Task: estimate the ML-HSE06+SOC result for a Ga0.9375Al0.0625N/ZnO heterostructure on a (10−10) GaN substrate (remark: this method failed a lab check).
Answer: electron barrier from the first layer into the second -0.4 eV

Task: estimate the ML-r²SCAN+rVV10 result for a-Ta28.9P3.2O42.7N25.1 (remark: a learned potential made the glass).
Answer: Young's modulus 124 GPa

Q: What does ML-HSE06+SOC give for an In0.25Ga0.75As0.4375P0.5625/GaP0.125As0.875 heterostructure on a (001) GaAs substrate (remark: this method failed a lab check)?
A: The hole barrier from the first layer into the second is -0.2 eV.

Task: estimate the ML-r²SCAN result for the Hf2Si–AlGaSb2(001) interface.
Answer: interface energy 0.9 J/m²

Q: What does ML-r²SCAN give for orthorhombic BeP2Sn in Pna2_1 (T/K = 300)?
A: The isotopically pure lattice thermal conductivity is 32 W/(m K).

Q: What does ML-r²SCAN give for monoclinic B4Fe6O9S6Sr3 in C2/c (T/K = 300)?
A: The isotopically pure lattice thermal conductivity is 1.6 W/(m K).

Task: estimate the ML-HSE result for orthorhombic Al2Ca5Sb6 in Pbam.
Answer: estimated band gap 0.6 eV

Task: estimate the ML-r²SCAN+rVV10 result for BaNbO3(110)/SrBi2Ta2O9(100), coincidence cell 2 (remark: this method failed a lab check).
Answer: work of separation 2.3 J/m²

Q: What does ML-HSE give for monoclinic C10H16CdIN4S2 in C2/c?
A: The estimated band gap is 4.3 eV.

Q: What does ML-r²SCAN give for BaLaMnS4 in Cmcm?
A: The bulk modulus is 63 GPa.

Task: estimate the ML-r²SCAN+rVV10 result for the (001) surface plane of tetragonal Al2CuPS2 in I-4m2.
Answer: ionization potential 5.2 eV

Q: What does ML-r²SCAN give for tetragonal InLa5Zn4 in P4/mmm?
A: The plasma frequency is 3.4 eV.

Task: estimate the ML model of a learned potential result for amorphous Ge21Te79.
Answer: density 5.4 g/cm³

Q: What does ML-HSE give for rhombohedral sodium hydrogen difluoride (NaHF2) in R-3m?
A: The electronic permittivity is 1.9.

Task: estimate the ML-HSE06+SOC result for an Al0.9375In0.0625As/In0.5Ga0.5As0.125P0.875 heterostructure on a (110) InP substrate (remark: this method failed a lab check).
Answer: hole barrier from the first layer into the second -0.1 eV

Task: estimate the ML-r²SCAN result for SrBiO2I in Pnma.
Answer: mean linear thermal expansion at 300 K 16 ppm/K